Surrogate-model predictions

B2 HoMg(100)/cubic CeO2(110) / surrogate r2SCAN+rVV10 (remark: this method failed a lab check: work of separation) / work of separation per unit area 3.14 J m⁻²